Surrogate-model predictions

ML-predicted HSE06 gives the (Fe_i–I_O) defect complex in baddeleyite-type HfO2 (remark: shallow levels aren't counted) a transition level (−1/+1) above Ev of 4.92 eV. ML-estimated HSE06 predicts that the (O_i–I_O) defect complex in beta-Ga2O3 has an Eb (energy released on pairing) for I_O^{+1} + O_i^{0} → (I_O–O_i)^{+1} of 0.31 eV. estimated HSE06 gives Al on Si's site next to Bi on Si's site in 4H-SiC (space group P63mc) an Eb (energy released on pairing) for Fermi level at the valence band maximum of 0.32 eV. ML-predicted HSE06 predicts that the (Ni_i–Li_i) defect complex in diamond cubic Si has an Eb (energy released on pairing) for Fermi level at the conduction band minimum of 0.08 eV. estimated r²SCAN predicts that Mn diffusing interstitially in wurtzite AlN (space group P63mc) (+1 charge state) has a migration barrier of 2.59 eV. estimated HSE06 gives the (C_i–O_C) defect complex in diamond (C) (remark: shallow levels aren't counted) an acceptor level (−1/0) above Ev of 3.72 eV. surrogate HSE06 gives Ta on Ge's site next to interstitial N in alpha-quartz GeO2 (space group P3121) (remark: shallow levels aren't counted) a double donor level (+1/+2) below Ec of 3.8 eV. ML-predicted r²SCAN predicts that C diffusing interstitially in monoclinic ZrO2 (space group P21/c) (neutral) has a migration barrier of 2.15 eV. ML-HSE06 gives the (Hf_Ga–C_N) defect complex in wurtzite GaN an Eb (energy released on pairing) for neutral defects of 2.91 eV. estimated HSE06 gives the (Ta_Hf–Ta_Hf) defect complex in ordered Hf0.5Zr0.5O2 (space group Pc) (an ordered alloy) an Eb (energy released on pairing) for Ta_Hf^{0} + Ta_Hf^{+1} → (Ta_Hf–Ta_Hf)^{+1} of 0.16 eV. ML-estimated r²SCAN gives Ge diffusing interstitially in corundum Al2O3 (space group R-3c) (-2 charge state) a migration barrier of 1.74 eV. ML-predicted HSE06 predicts that the (H_i–Ge_In) defect complex in cubic InP (space group F-43m) has an Eb (energy released on pairing) for Fermi level at the valence band maximum of -0.19 eV.